Machine-learning estimates, not calculations

compound & theory & remark & W_sep [J/m²] \\
\hline
rhodium(001)/gallium phosphate (01−12) & ML-predicted r²SCAN+rVV10 & this method failed a lab check: a work of adhesion's change between two substrates & 1.1 \\
Pnnm PtGe2(110) on Fd-3m LaMg2(100) & ML-predicted r²SCAN+rVV10 & - & 2.8 \\
germanium selenide (100) (Pnma) on a magnesium sulfide (100) (Fm-3m) substrate & ML-predicted r²SCAN+rVV10 & - & 0.4 \\
Fm-3m Rh2P(111) on P-3m1 CaMg2As2(0001) & ML-predicted r²SCAN+rVV10 & this method failed a lab check: work of separation & 1.4 \\
germanium(110) (Fd-3m) on a potassium bismuthide (10-10) (P63/mmc) substrate & ML-predicted r²SCAN+rVV10 & - & 0.9 \\
ScRh3(110) (Pm-3m) on a barium carbonate (001) (Pnma) substrate & ML-predicted r²SCAN+rVV10 & this method failed a lab check: work of separation & 1.3 \\
Nb5B6(010) (Cmmm) on a tantalum diboride (10-11) (P6/mmm) substrate & ML-predicted r²SCAN+rVV10 & - & 4 \\
CuZn(110)/baddeleyite-structured zirconia(001) & ML-predicted r²SCAN+rVV10 & this method failed a lab check: a work of adhesion's change between two substrates & 0.9 \\
copper(110) (Fm-3m) on a tribarium silicate (112) (I4/mcm) substrate & ML-predicted r²SCAN+rVV10 & this method failed a lab check: work of separation & 0.6 \\
R-3m HgIn(01-12) on P4/mmm TiAl(101) & ML-predicted r²SCAN+rVV10 & - & 2.1 \\
P63/mcm Zr5Ge3(10-10) on Pm-3m ZrRu(110) & ML-predicted r²SCAN+rVV10 & - & 4 \\
bismuth orthosilicate (100) (I-43d) on a lead telluride (100) (Fm-3m) substrate & ML-predicted r²SCAN+rVV10 & - & 0.4 \\